Al$_{0.875}$Ga$_{0.125}$As$_{0.9375}$P$_{0.0625}$/GaSb$_{0.4375}$As$_{0.5625}$ interface, coherently strained to (110)-oriented Al$_{0.5}$Ga$_{0.5}$As by ML-HSE06 with spin–orbit coupling (remark: this method failed a lab check) -> E$_{c}$(second layer) - E$_{c}$(first layer) 0.0 eV
GaP$_{0.75}$As$_{0.25}$/Ga$_{0.875}$Al$_{0.125}$P interface, coherently strained to (001)-oriented Al$_{0.1875}$Ga$_{0.8125}$As by ML-HSE06 with spin–orbit coupling (remark: this method failed a lab check) -> E$_{c}$(second layer) - E$_{c}$(first layer) -0.1 eV
In$_{0.1875}$Al$_{0.0625}$Ga$_{0.75}$N/GaN interface, coherently strained to (10−10)-oriented AlN by ML-HSE06 with spin–orbit coupling (remark: this method failed a lab check) -> E$_{c}$(second layer) - E$_{c}$(first layer) 0.5 eV
In0.4375Ga0.5625Sb/In0.125Al0.75Ga0.125Sb on GaSb(001) by ML-HSE06 with spin–orbit coupling (remark: this method failed a lab check) -> E$_{c}$(second layer) - E$_{c}$(first layer) 0.6 eV
InP$_{0.8125}$As$_{0.1875}$/In$_{0.4375}$Al$_{0.3125}$Ga$_{0.25}$As interface, coherently strained to (001)-oriented In$_{0.5}$Al$_{0.5}$As$_{0.5}$P$_{0.5}$ by ML-HSE06 with spin–orbit coupling (remark: this method failed a lab check) -> E$_{c}$(second layer) - E$_{c}$(first layer) 0.2 eV
GaSb$_{0.5625}$As$_{0.4375}$/In$_{0.1875}$Al$_{0.8125}$As$_{0.5}$Sb$_{0.5}$ interface, coherently strained to (001)-oriented AlP$_{0.3125}$Sb$_{0.6875}$ by ML-HSE06 with spin–orbit coupling (remark: this method failed a lab check) -> E$_{c}$(second layer) - E$_{c}$(first layer) 0.5 eV
Ga$_{0.5625}$In$_{0.4375}$As/Sn$_{0.03125}$Ge$_{0.96875}$ interface, coherently strained to (001)-oriented GaAs by ML-HSE06 with spin–orbit coupling (remark: this method failed a lab check) -> E$_{c}$(second layer) - E$_{c}$(first layer) 0.3 eV
In$_{0.25}$Ga$_{0.75}$As$_{0.75}$Sb$_{0.25}$/InSb$_{0.1875}$P$_{0.8125}$ interface, coherently strained to (001)-oriented AlAs$_{0.125}$Sb$_{0.875}$ by ML-HSE06 with spin–orbit coupling (remark: this method failed a lab check) -> E$_{c}$(second layer) - E$_{c}$(first layer) 0.2 eV